# Surrogate-model predictions (not first-principles results)

We ran ML-r2SCAN+rVV10 with HSE06 band edges on ThS2(001)/CsS(011) and found that its valence offset (film less substrate) is 0.0 eV. We ran ML-r2SCAN with HSE06 band edges on a Co atom occupying a Ta lattice site (CoTa) in orthorhombic TaFeGe2O8 (#29) (remark: further charges may be stable) and found that its transition level above valence band (0/-1) is 1.1 eV. When melt-quenched amorphous C6Fe18H5Y71 (density 2.494 g/cm³) is calculated with ML-r²SCAN (remark: a learned potential made the glass), the static dielectric constant is 17. We ran ML-r²SCAN on the (01-11) facet of trigonal Ac2Sn5O9 (#164) and found that its adsorption energy of NH3 by r2SCAN is -1.1 eV. When the (111) surface of Li2PtIn (F-43m) is calculated with ML-r2SCAN+rVV10, the work function is 3.2 eV. We ran ML-r²SCAN on CoNb deposited on a-HfO2 (remark: a learned potential made the glass; this method failed a lab check) and found that its effective work function is 3.8 eV. We ran ML-r²SCAN on Y3Au2Al7 (R-3m) and found that its bulk modulus is 99 GPa. We ran ML-r²SCAN on orthorhombic SrZn2As2 (#62) (temperature: 300 K) and found that its isotopically pure lattice thermal conductivity is 2.0 W/(m K). We ran ML-r2SCAN+U on tetragonal Na3Sc2Zn4Fe7O19 (#129) and found that its formation energy is -2.0 eV per atom. We ran ML-r²SCAN on monoclinic AuVPt6 (#7) and found that its plasma frequency is 3.6 eV. We ran ML-r2SCAN+D3 on melt-quenched amorphous Ga23Ge38S29Se10 (remark: a learned potential made the glass) and found that its estimated gap without tail states is 1.6 eV. When cubic Fr2LiAmBr6 (#225) is calculated with ML-HSE, the estimated band gap is 2.4 eV. We ran ML-HSE06, on the structure from r2SCAN+U on orthorhombic scandium niobate (#60) and found that its electronic permittivity is 4.8. When rhombohedral CsSmS2 (#166) (temperature: 300) is calculated with ML-r²SCAN, the mean lattice thermal conductivity with one isotope of each element at 300 K by the Boltzmann equation in r2SCAN is 3 W/(m K). When orthorhombic Ba2Ga3In4Ge (#55) is calculated with ML-r²SCAN, the plasma frequency is 3.7 eV. When the β-Ga1.75In0.25O3/β-Al1.25In0.25Ga0.5O3 heterojunction on β-Ga2O3(010) is calculated with an ML model of a dielectric-dependent hybrid with spin–orbit coupling (remark: this method failed a lab check), the electron barrier from the first layer into the second is 1.0 eV. When hexagonal K21Rb3As8 (#194) is calculated with ML-HSE, the electronic permittivity is 5.8. When LaGa on amorphous HfSiO4 is calculated with ML-r²SCAN (remark: a learned potential made the glass; this method failed a lab check), the effective work function is 3.7 eV. When BaTl on amorphous ZrO2 is calculated with ML-r²SCAN (remark: a learned potential made the glass), the unrelaxed work of separation is 2.2 J/m². We ran ML-HSE06 with spin–orbit coupling on the GaAs/GaP0.8125As0.1875 heterojunction on GaAs(110) (remark: this method failed a lab check) and found that its electron barrier from the first layer into the second is 0.2 eV. When the (100) facet of orthorhombic Tl2CaF5·H2O (#63) (from the bulk band edges) is calculated with ML-r2SCAN+U+rVV10, the ionization energy is 6.6 eV. When the Bi_Si + Si_Bi antisite pair in tetragonal SiBi (#129) (charge: 0) is calculated with ML-r2SCAN+rVV10, the energy to exchange two nearby atoms is 1.2 eV. We ran ML-r²SCAN on melt-quenched amorphous Al0.39Sc0.34Si0.27O1.635 (remark: a learned potential made the glass) and found that its estimated gap with tail states is 4.3 eV. When monoclinic SrTa4O8 (#12) is calculated with ML-r2SCAN+U, the bulk modulus is 128 GPa.